| Crystal | Space group | System | Theory | Remark | Result |
|---|---|---|---|---|---|
| CdTe<sub>0.625</sub>Se<sub>0.375</sub>–Mg<sub>0.5</sub>Cd<sub>0.5</sub>Te heterointerface on a (001) CdTe substrate | - | - | ML-HSE06 with spin–orbit coupling | this method failed a lab check | conduction band discontinuity ΔE<sub>c</sub> (positive if higher in Cd<sub>0.5</sub>Mg<sub>0.5</sub>Te) 0.80 eV |
| rhombohedral selenium(VI) oxide | R-3c | (11-20) surface plane | ML-r²SCAN | - | VBM depth below vacuum 8.80 eV |
| bismuth(0001)/MoSi<sub>2</sub>N<sub>4</sub> monolayer contact | - | - | ML-r2SCAN+rVV10 | - | work of separation without relaxation 0.24 J/m² |
| AlIn2Si3 | P-3m1 | - | ML-r²SCAN | - | bulk resistivity at room temperature 19.7 uOhm cm |